Estimated by a model fitted to DFT

estimated r2SCAN+rVV10 predicts that Fm-3m Pd(100) on Cmc21 ZrGeTe4(010) (remark: this method failed a lab check: work of separation) has a work per unit area to separate the interface into two free surfaces of 1.83 J/m2. estimated r2SCAN+rVV10 predicts that the tetragonal BaO2(001)/cubic AlP(100) interface has a work per unit area to separate the interface into two free surfaces of 1.3 J/m2. estimated r2SCAN+rVV10 predicts that Fm-3m Rh(100) on P4/nmm InBi(001) has a work per unit area to separate the interface into two free surfaces of 2.85 J/m2. estimated r2SCAN+rVV10 gives the cubic Ir3Ge7(110)/orthorhombic Cr3C2(101) interface a work per unit area to separate the interface into two free surfaces of 3.2 J/m2. estimated r2SCAN+rVV10 gives the cubic LiZn(111)/WC-type ZrTe(11-20) interface a work per unit area to separate the interface into two free surfaces of 1.2 J/m2. estimated r2SCAN+rVV10 predicts that the cubic CoSi(100)/orthorhombic Ni2Si(001) interface has a work per unit area to separate the interface into two free surfaces of 3.57 J/m2. estimated r2SCAN+rVV10 predicts that the 3C-Ag(111)/cubic LaPb3(110) interface has a work per unit area to separate the interface into two free surfaces of 1.45 J/m2. estimated r2SCAN+rVV10 gives Im-3m Fe(111) on Pnma YCuS2(001) (remark: this method failed a lab check: work of separation) a work per unit area to separate the interface into two free surfaces of 1.56 J/m2. estimated r2SCAN+rVV10 predicts that the cubic AlP(110)/orthorhombic La2TiO5(100) interface has a work per unit area to separate the interface into two free surfaces of 2.28 J/m2. estimated r2SCAN+rVV10 gives the hexagonal Ta4AlC3(0001)/rutile-type IrO2(100) interface a work per unit area to separate the interface into two free surfaces of 5.25 J/m2. estimated r2SCAN+rVV10 gives the tetragonal MoO2(101)/γ-Mg2GeO4(111) interface (remark: this method failed a lab check: work of separation) a work per unit area to separate the interface into two free surfaces of 3.02 J/m2. estimated r2SCAN+rVV10 predicts that the hexagonal Dy(0001)/monoclinic TaTe2(20-1) interface has a work per unit area to separate the interface into two free surfaces of 1.98 J/m2. estimated r2SCAN+rVV10 predicts that the tetragonal Nb3B2(110)/hexagonal ZnO(0001)A interface (remark: this method failed a lab check: work of separation) has a work per unit area to separate the interface into two free surfaces of 3.78 J/m2. estimated r2SCAN+rVV10 predicts that the γ-Ni(111)/rhombohedral Ga2O3(0001) interface (remark: this method failed a lab check: work of separation) has a work per unit area to separate the interface into two free surfaces of 1.54 J/m2. estimated r2SCAN+rVV10 gives the D0a Cu3Al(100)/trigonal HfTe2(0001) interface a work per unit area to separate the interface into two free surfaces of 0.76 J/m2. estimated r2SCAN+rVV10 predicts that the TiO2(100) [P4_2/mnm]/orthorhombic LaYO3(100) interface has a work per unit area to separate the interface into two free surfaces of 1.34 J/m2.